- AgBaLaSe3 (P31m): ML-r²SCAN+rVV10 hole density of states mass 1.58 m_e